Estimated by a model fitted to DFT

surrogate r²SCAN+rVV10 predicts that a film of ScTe(10$\bar{1}$3) on ThO$_2$(111) (remark: this method failed a lab check: work of separation) has a W$_{sep}$ of 1.13 J/m2. surrogate r²SCAN+rVV10 predicts that a film of CrO$_2$(100) on MnF$_2$(110) (remark: this method failed a lab check: work of separation) has a W$_{sep}$ of 1.05 J/m2. surrogate r²SCAN+rVV10 predicts that a film of CaZrO$_3$(100) on Si(100) has a W$_{sep}$ of 1.85 J/m2. surrogate r²SCAN+rVV10 gives I4/mcm Nb5Si3(101) on P4/mbm Hf3Si2(110) a W$_{sep}$ of 4.53 J/m2. surrogate r²SCAN+rVV10 predicts that a film of Mg(0001) on RbLuS$_2$(0001) (remark: this method failed a lab check: work of separation) has a W$_{sep}$ of 0.23 J/m2. surrogate r²SCAN+rVV10 gives Ce(001) on ZrO2(001) (baddeleyite structure) (remark: this method failed a lab check: a work of adhesion's change between two substrates) a W$_{sep}$ of 2.09 J/m2. surrogate r²SCAN+rVV10 gives a film of TiRe(111) on GeSe(001) (remark: this method failed a lab check: work of separation) a W$_{sep}$ of 2.86 J/m2. surrogate r²SCAN+rVV10 gives a film of BaNb$_4$O$_6$(001) on Ca$_3$PN(100) (remark: this method failed a lab check: work of separation) a W$_{sep}$ of 1.94 J/m2.